Estimates from a network trained on simulations for materials that may not exist

We ran ML-r²SCAN+rVV10 shifted to the HSE06 gap on Ra2Te3O8 (C2/c) and found that its estimated offset of the absorption onset above the band gap is 0.06 eV.